Source of all values: a machine-learned model estimating the named method's output, not calculations or measurements. Some random noise has been added.

Surrogate HSE cluster binding energy (isolated neutral vacancy and dopants minus the neutral cluster) for the vacancy-dopant cluster BiC2V in α-germanium: about 2.1 eV.
For a defect pair of Zr replacing B and interstitial W in h-BN, the surrogate HSE pair binding energy (isolated defects minus complex) for neutral defects is about 1.8 eV.
The value we adopt for the surrogate HSE E_bind (neutral defects, positive if bound) of a defect pair of Cu at the Cd position and H at the Te position (Cu_Cd–H_Te) in zinc-blende CdTe (F4̄3m, cubic) is 0.42 eV.
For a system consisting of a substitutional lanthanum impurity paired with a substitutional arsenic impurity (La_Ge–As_Ge) in germanium, the surrogate HSE binding energy of the complex (neutral defects, isolated defects minus complex) is about 2.16 eV.
For Co at an interstitial site in the interfacial region of Ti2Cu3 (relaxed from COD 1525232)/Si(001) (remark: an idealized interface), the dopant segregation energy expected from surrogate r²SCAN is -3.7 eV.
Checked the surrogate r2SCAN+rVV10 interfacial work of separation (both surfaces relaxed, impurity retained by the one that binds it more strongly) for the Sn(100)/β-YF3-structured YF3(010) interface after the addition of C impurities at 4.5e14 cm⁻² (remark: this method failed a lab check: a work of adhesion's change between two substrates) and got 0.3 J m⁻².
The work of separation (relaxed, with the impurity staying on whichever surface gives the lower energy) obtained with surrogate r²SCAN for the Ag(001)/wurtzite-structured ZnO(10-10) interface after the addition of C at an areal density of 7.0 nm^-2 (remark: not checked against measurements) is 0.2 J m⁻².
Note that the surrogate r2SCAN+rVV10 film-substrate work of separation (including relaxation, with the impurity remaining on the surface where it is more stable) for K(110) bonded to calcium hexaboride-structured YB6(111) with 6.2 atoms of F per square nanometre in between (remark: this method has passed no lab check, and failed one on pairs that react) is about 0.8 J m⁻².
For the Sc/Ge(111) heterointerface hosting one W atom in an interstitial position (remark: an idealized interface), we find the surrogate r²SCAN segregation energy (best interface site versus semiconductor bulk, negative values favour pile-up) to be -3.3 eV.
The table lists the surrogate HSE binding energy (positive if they attract) (between neutral defects) for the Mn-C pair (Mn_Ga–C_O) in beta-gallia (C2/m, No. 12) as 1.0 eV.
When a nearest-neighbor S_O–Zr_i pair in monoclinic ZrO2 (P21/c) is treated with surrogate HSE, the pairing energy (neutral pair from neutral constituents, > 0 is attractive) is about 0.34 eV.
At the surrogate r²SCAN level, the interfacial dopant segregation energy for TaS2 (relaxed from COD 9007815) on Si(001) with Sn on a host lattice site at the interface (remark: an idealized interface) is about -0.95 eV.
The value we adopt for the surrogate r²SCAN segregation energy (negative when the best interface site is more stable than a site inside the semiconductor) of Te on the Si sublattice placed at the Zr5Si3-on-Si(111) interface (remark: an idealized interface) is about -1.91 eV.
Modelling the scandium-hydrogen pair (Sc_i–H_Se) in 2H-WSe2 (No. 194) with surrogate HSE, one finds that the binding energy (positive if they attract) (between neutral defects) is about 1.98 eV.
With the surrogate HSE functional, the association energy for neutral pair from neutral constituents (energy cost of separating the pair) for a defect pair of a Bi-on-Al substitution and interstitial Zr in B3 AlAs works out to 1.5 eV.
